A fitted model's guesses for real and hypothetical materials (not calculations)

* triclinic Ru₂Ir₃V₆Ta₄O₃₅ in P1: ML-r²SCAN+U (remark: without LO-TO splitting) highest zone-center phonon frequency 994 cm-1
* amorphous Cu76Zn24 oxynitride with 28% N: ML-r²SCAN+rVV10 (remark: a learned potential made the glass) Young's modulus 71 GPa